{"formula": "MoNi3–6H-SiC(000-1) interface", "xc": "ML-DFT-r2SCAN", "interface energy [J/m^2]": 1.40}
{"formula": "junction between In0.9375Al0.0625As0.1875P0.8125 and In0.625Al0.375As0.8125Sb0.1875, coherently strained to (001)-oriented GaAs0.625Sb0.375", "xc": "ML-HSE06 + spin-orbit coupling", "remark": "this method failed a lab check", "conduction band offset ΔE_c (positive if lower in In0.9375Al0.0625As0.1875P0.8125) [eV]": 0.09}
{"formula": "amorphous silicon-antimony-tellurium (10 at.% Si, 17 at.% Sb and 73 at.% Te)", "xc": "ML-r2SCAN+rVV10", "remark": "a learned potential made the glass", "mass density (ρ) [g/cc]": 5.42}
{"formula": "Fm-3m TbAs(100) on Pnma Sr2Si(001)", "xc": "ML-r2SCAN+rVV10", "remark": "this method failed a lab check", "interfacial work of separation [J/m^2]": 0.89}
{"formula": "CsTm(SeO3)F2", "sg": "P2_1/c, monoclinic", "xc": "ML-DFT-r2SCAN", "m_e* [m_0]": 3.4}
{"formula": "a-La-Al-Si-Ta-O (cation ratio La:Al:Si:Ta = 41:33:14:12)", "xc": "ML-DFT-r2SCAN", "remark": "a learned potential made the glass", "formation energy per atom [eV per atom]": -3.37}
{"formula": "Mg2TeSe", "sg": "P-6m2, hexagonal", "xc": "ML-DFT-HSE06", "ε_∞": 6.64}
{"formula": "I4/mmm HfH2(101) on I4/mmm BaO2(001)", "xc": "ML-r2SCAN+rVV10 with HSE06 band edges", "remark": "this method failed a lab check", "φ_Bn [eV]": 2.31}
{"formula": "Be2Zr3O8", "sg": "Pmn21", "case": "(031) surface", "xc": "ML-DFT-r2SCAN", "E_surf [J/m^2]": 1.22}
{"formula": "Sr2Cu2Ru2O7", "sg": "Immm, orthorhombic", "xc": "ML-DFT-r2SCAN", "estimated band gap E_g [eV]": 0.00}
{"formula": "a-Bi47.8O13N39.1", "xc": "ML-r2SCAN+rVV10", "remark": "a learned potential made the glass", "mass density (ρ) [g/cc]": 7.83}
{"formula": "CaMgZn2O4", "sg": "I-42m, tetragonal", "xc": "ML-DFT-r2SCAN", "effective hole mass [m_0]": 2.49}
{"formula": "MnO(100) on orthorhombic BaTiO3(010), coincidence cell 3", "xc": "ML-r2SCAN+rVV10", "remark": "this method failed a lab check", "interfacial work of separation [J/m^2]": 0.88}
{"formula": "Zr2Ag on H-terminated diamond(111)", "xc": "ML-r2SCAN with HSE06 band edges", "remark": "this method failed a lab check", "φ_Bn [eV]": 4.48}
{"formula": "Mg0.1875Zn0.8125O/Al0.875Ga0.125N on AlN(0001)", "xc": "ML-HSE06 + spin-orbit coupling", "remark": "this method failed a lab check", "valence band offset ΔE_v (positive if lower in Al0.875Ga0.125N) [eV]": 0.72}
{"formula": "ZrCr2–4H-SiC(0001) interface", "xc": "ML-r2SCAN with HSE06 band edges", "remark": "this method failed a lab check", "φ_Bn [eV]": 1.11}
{"formula": "YB12(110) on Cu2O(110)", "xc": "ML-r2SCAN+rVV10", "remark": "this method failed a lab check", "interfacial work of separation [J/m^2]": 2.89}
{"formula": "amorphous Sc81Y11Co8 oxynitride with 7% N", "xc": "ML-DFT-r2SCAN", "remark": "a learned potential made the glass", "dielectric constant κ (static)": 20.5}
{"formula": "Be2ZnS3", "sg": "Cmc2_1, orthorhombic", "case": "S interstitial", "xc": "ML-r2SCAN with HSE06 band edges", "remark": "further charges may be stable", "trap level E_t − E_v (0/1+) [eV]": 0.86}
{"formula": "monolayer SnO on TaSe2", "xc": "ML-r2SCAN+rVV10 with HSE06 band edges", "remark": "this method failed a lab check", "φ_Bn [eV]": 3.06}
{"formula": "Mg(0001) contact to 1L BiOCl", "xc": "ML-r2SCAN+rVV10 with HSE06 band edges", "remark": "this method failed a lab check", "φ_Bn [eV]": -0.46}
{"formula": "SmCuIn2", "sg": "I4/mmm, tetragonal", "xc": "ML-DFT-r2SCAN", "remark": "4f levels left out", "estimated band gap E_g [eV]": 0.00}
{"formula": "Dy2InS", "sg": "Cmcm, orthorhombic", "xc": "ML-DFT-r2SCAN", "remark": "4f levels left out", "estimated band gap E_g [eV]": 0.00}
{"formula": "H2GeSe3", "sg": "P43", "xc": "ML-DFT-r2SCAN", "modulus of rigidity [GPa]": 6.5}